Learned estimates of DFT results for possibly hypothetical materials:

Nb2SrO6 (C2221, orthorhombic), calculated at 300 K by ML-DFT (r2SCAN) => κL at 100 nm grain size 2.07 W/(m·K)
La2VO4(PO4) (I-4m2), at 300 K by ML-DFT (r2SCAN) => κL at 100 nm grain size 4.19 W/(m·K)
NiFe2Ti3Sb3 (Imm2, orthorhombic), calculated at 300 K by ML-r2SCAN+rVV10 => κL at 100 nm grain size 6.9 W/(m·K)
NbLaO4 (P-1, triclinic), calculated at 300 K by ML-DFT (r2SCAN) => κL at 100 nm grain size 1.95 W/(m·K)
Sn6Ga2Al4S15 (I-42m, tetragonal), calculated at 300 K by ML-r2SCAN+rVV10 => κL at 100 nm grain size 0.67 W/(m·K)
Ni8FeRb4Ge2O15 (Pca21, orthorhombic), calculated at 300 K by ML-r2SCAN+U+rVV10 => κL at 100 nm grain size 1.72 W/(m·K)
Ca2MnTe3S7 (P21/c), at 300 K by ML-DFT (r2SCAN) => κL at 100 nm grain size 0.80 W/(m·K)
BaMn2S4 (Pca21), at 300 K by ML-DFT (r2SCAN) => κL at 100 nm grain size 1.13 W/(m·K)